Machine-learning estimates, not calculations

{"compound": "4H-SiC", "space_group": "P63mc", "system": "Ba on Si's site next to interstitial Fe", "method": "ML-HSE06", "binding energy (positive if they attract) (between neutral defects) [eV]": 2.52}
{"compound": "monoclinic HfO2", "system": "nearest-neighbour pair of an interstitial F atom and the Cu interstitial", "method": "ML-predicted HSE06", "remark": "shallow levels aren't counted", "0/-2 ionization level above the VBM [eV]": 5.06}
{"compound": "bixbyite In2O3", "system": "Be on In's site next to N on O's site", "method": "ML-estimated HSE06", "binding energy of the +2 complex [eV]": 2.83}
{"compound": "ZrO2", "system": "Sb atom at an interstitial site carrying total charge +5, tetragonal", "method": "ML-estimated r2SCAN", "migration barrier [eV]": 2.91}
{"compound": "α-Al2O3", "system": "1NN complex of the Cu_i defect with Na at an interstitial site", "method": "surrogate HSE06", "pair binding energy (Cu_i(-1) + Na_i(+1) → Cu_i–Na_i(0)) [eV]": 1.29}
{"compound": "HfSiO4", "space_group": "I41/amd", "system": "N migration by the interstitial mechanism, zircon-type, charge +1", "method": "estimated r2SCAN", "long-range migration barrier [eV]": 1.87}
{"compound": "quartz (silicon(IV) oxide)", "space_group": "P3221", "system": "Te on the O site paired with a vanadium interstitial", "method": "estimated HSE06 hybrid DFT", "remark": "shallow levels aren't counted", "(+3/+2) charge transition level above the VBM [eV]": 0.39}
{"compound": "HfZrO4", "space_group": "Pc", "system": "Mn at a Zr site beside C substituting for O, an ordered alloy", "method": "ML-predicted HSE06", "energy lowering upon pairing, C_O(+2) + Mn_Zr(-2) → C_O–Mn_Zr(0) [eV]": 2.42}